SrCO₃ in Pm3̄m, Br on the O site (Br_O) | ML-HSE06 hybrid DFT (remark: further charges may be stable) | charge-state transition level (0/−) referenced to the VBM 3.8 eV
KYTi₂O₆ in C2/c, Bi on the O site (Bi_O) | ML-DD-RSH-CAM (remark: further charges may be stable) | charge-state transition level (0/−) referenced to the VBM 5.1 eV